ML estimates for real and hypothetical materials (not simulated directly).

ML-r2SCAN meta-GGA predicts that Sb<sub>3</sub>Ag/a-HfSiO<sub>4</sub> (remark: a learned potential made the glass; this method failed a lab check) has an effective work function of 4.61 eV.
ML-r2SCAN, quasi-harmonic to first order gives ZrHf2Sb3 (P-3m1) a mean linear thermal expansion at 300 K by r2SCAN of 9.5 10⁻⁶/K.
ML-r2SCAN+rVV10 predicts that As<sub>2</sub>BFe (No. 122) has an estimated band gap of 0.00 eV.
ML-r2SCAN+rVV10 gives AuBaMo<sub>2</sub> (No. 99) a plasma frequency of 3.57 eV.
ML-HSE06 hybrid DFT gives CrRb<sub>2</sub>S<sub>6</sub>Zr<sub>2</sub> (No. 193) an estimated band gap of 0.00 eV.
ML-r2SCAN meta-GGA predicts that amorphous SiO2/HfO2 with an oxide layer of 75% Al and 25% U (remark: a learned potential made the glass; this method failed a lab check; the HfO2 is largely crystalline) has a threshold shift of 0.090 V.
ML-r2SCAN meta-GGA predicts that O<sub>4</sub>PdSc<sub>2</sub> (No. 5) has a formation energy of -2.84 eV per atom.
ML-r2SCAN meta-GGA predicts that Vac<sub>La</sub><sup>0</sup> in La<sub>5</sub>Ru (No. 12) (La-rich) has a formation energy of 1.42 eV.
ML-HSE06 hybrid DFT gives the (010) surface of CuGa3As2Te2 (P-1) (from the bulk band edges) an ionization energy of 4.93 eV.
ML-r2SCAN+rVV10 predicts that amorphous Bi84Fe11H5 at 2.555 g/cm³ (remark: a learned potential made the glass) has a Young's modulus of 46.8 GPa.
ML-r2SCAN+rVV10 predicts that R-3m KLuS2(0001) on P21/m PbTi3O7(101) (remark: this method failed a lab check) has a work of separation of 0.54 J/m².
an ML model of the study of adsorption in HSE06+D4 (starting from r2SCAN's structures) predicts that the (301) surface of CuMgO2 (I4/mmm) has an adsorption energy of OH by HSE06+D4 of 1.07 eV.
ML-r2SCAN meta-GGA predicts that Ca<sub>3</sub>LaMg<sub>8</sub> (No. 160) has a plasma frequency of 3.30 eV.
ML-r2SCAN+rVV10 gives amorphous Sn<sub>16</sub>In<sub>12.7</sub>Ga<sub>5.1</sub>Si<sub>2.5</sub>O<sub>63.7</sub> (remark: a learned potential made the glass) a formation energy of -1.88 eV/atom.
ML-r2SCAN meta-GGA gives a (102) slab of Ag<sub>2</sub>AlBO<sub>4</sub> (No. 82) (from the bulk band edges) an ionization energy of 5.75 eV.
ML-r2SCAN meta-GGA gives a Pd<sub>5</sub>B<sub>2</sub> contact to AlGaAs<sub>2</sub>(110) an interface energy of 0.48 J/m².
ML-r2SCAN with HSE06 band edges predicts that Fe<sub>Zn</sub> in CdSSe<sub>4</sub>Zn<sub>4</sub> (No. 44) (remark: further charges may be stable) has a transition level above valence band (+1/0) of 0.66 eV.
ML-HSE06+D3 gives As<sub>3</sub>Cs<sub>3</sub>GaMgNa (No. 39) an estimated band gap of 1.48 eV.
ML-r2SCAN meta-GGA predicts that SiAu5CF (Immm) has a plasma frequency of 3.93 eV.
ML-r2SCAN meta-GGA gives MnCo2Ir (Pmmm) a phonon-limited resistivity at 300 K of 19.6 μΩ cm.
ML-r2SCAN meta-GGA predicts that Ba<sub>2</sub>Bi<sub>2</sub>O<sub>2</sub>S<sub>3</sub> (No. 12) has an electronic permittivity of 6.99.
ML-r2SCAN meta-GGA predicts that a neutral Se vacancy in Cs2SnAs2Se6 (C2/c) (Se-rich) has a formation energy of 1.08 eV.
ML-r2SCAN with HSE06 band edges gives a Ti<sub>3</sub>Sb contact to Si(110) (remark: this method failed a lab check) an electron barrier of 0.30 eV.
ML-r2SCAN+rVV10 with HSE06 band edges predicts that NiAl(110) on Ta3N5(011) (pseudobrookite structure) has an electron barrier of 0.17 eV.